| Formula | Symmetry | Theory | Interband ε2 (5 eV) |
|---|---|---|---|
| Re4Al11 | P-1 | ML-r²SCAN | 18 |
| Pt2PdSi | P2/m | ML-r²SCAN | 7.3 |
| LaMg2InGa | I4mm | ML-r²SCAN | 6.4 |
| La2Pd6GeB | R-3m | ML-r²SCAN | 7.4 |
| Y6Al2BrO | Fm-3m | ML-r²SCAN | 4.8 |
| Ca4InSi3 | Pmm2 | ML-r²SCAN | 6.5 |
| YPd3Ge | P4mm | ML-r²SCAN | 5.9 |
| Sc19Ti13N32 | R32 | ML-r²SCAN | 6.9 |
| Ni5GaP2 | Immm | ML-r²SCAN | 9 |
| Ni2AgAl3 | P4/mmm | ML-r²SCAN | 7.5 |
| Mg3Ir4Ga7 | C2/m | ML-r²SCAN | 9 |
| Hf2Ag2GeSnAs2 | P-4m2 | ML-r²SCAN | 11 |
| Y19ZrNi10Ru3 | F-43m | ML-r²SCAN | 5.8 |
| Fe2BeAs2 | P21/m | ML-r²SCAN | 11 |
| Sr2MgAg3Sb6 | P4/nmm | ML-r²SCAN | 6.7 |
| In4GaGe | P2/m | ML-r²SCAN | 1.9 |
| Ba2Zn5Ge3 | P-4m2 | ML-r²SCAN | 6.2 |
| Y3Co3Ga8 | Immm | ML-r²SCAN | 10 |
| Ca2PtAu4Zn3 | P-4m2 | ML-r²SCAN | 5.1 |
| Mg2Pd2Sb | P4/mbm | ML-r²SCAN | 5.2 |
| B2ZnSn6 | C2/m | ML-r²SCAN | 5.9 |
| Mo5NbIn4 | P4/mmm | ML-r²SCAN | 13 |
| GeIrAl2 | Cmmm | ML-r²SCAN | 11 |
| Ti8AlInSbP | C2/m | ML-r²SCAN | 8.2 |
| Mn3Zn2Pd8Pt3 | I4/mmm | ML-r²SCAN | 5.4 |
| Ti8Ni3Ag | P4/mmm | ML-r²SCAN | 9 |
| Ge2PdGa3 | Cm | ML-r²SCAN | 7.7 |
| La7ZrAs2N2 | I4/mmm | ML-r²SCAN+rVV10 | 7.8 |
| Nd2Sr2Cd | Cmmm | ML-r²SCAN | 3.0 |
| NiPtAg2 | Fm-3m | ML-r²SCAN | 4.8 |
| Ca2TcSn | Amm2 | ML-r²SCAN | 4.9 |
| Pt6Au5Ge | Immm | ML-r²SCAN | 6.0 |